Output of a DFT surrogate for materials that may not exist (not calculations)

tetragonal AgBa2Te4S3 in No. 115 / ML-DFT (r2SCAN) / abs. cross section per particle volume (small sphere in water, 700–1350 nm): 8.8 μm²/μm³
tetragonal Ag2CuSi2 in No. 139 / ML-DFT (r2SCAN) / abs. cross section per particle volume (small sphere in water, 700–1350 nm): 5.58 μm²/μm³
monoclinic Sn9Cu12Ti4Mg3Hf5 in No. 11 / ML-DFT (r2SCAN) / abs. cross section per particle volume (small sphere in water, 700–1350 nm): 4.56 μm²/μm³
YMg2Zn in P4/mmm / ML-DFT (r2SCAN) / abs. cross section per particle volume (small sphere in water, 700–1350 nm): 6.57 μm²/μm³